Estimated by a model fitted to DFT

{"compound": "P63/mmc PtSb(10-11) on F-43m GaSb(110)", "method": "ML-predicted r2SCAN+rVV10", "remark": "this method failed a lab check: work of separation", "separation work [J m⁻²]": 1.4}
{"compound": "Pm-3m CsBr(100) deposited on Fm-3m SrS(100)", "method": "ML-predicted r2SCAN+rVV10", "separation work [J m⁻²]": 0.3}